A fitted model's guesses (not first-principles results).

ML-HSE predicts that Al2V2S5 (R3m) has a predicted band gap of 1.81 eV. ML-HSE gives LuY₁₇Ga₆S₃₆ (P1, triclinic) a predicted band gap of 2.97 eV. ML-HSE06+D3 predicts that SrCa₃Zn₃F₁₄ (P3m1, trigonal) has a predicted band gap of 7.30 eV. ML-HSE predicts that C12H10N2O5Pb (Cc) has a predicted band gap of 3.98 eV. ML-HSE gives HgPtO₃ (P4/ncc, tetragonal) a predicted band gap of 1.86 eV. ML-HSEsol predicts that Sr₁₆HgZn₇As₁₆ (P1, triclinic) has a predicted band gap of 1.09 eV. ML-HSE gives ordered Mg₀.₅Zn₀.₅Cl₂ (P2₁/c, monoclinic) a predicted band gap of 6.01 eV. ML-HSE predicts that ScGdO₃ (Cmcm, orthorhombic) has a predicted band gap of 4.69 eV.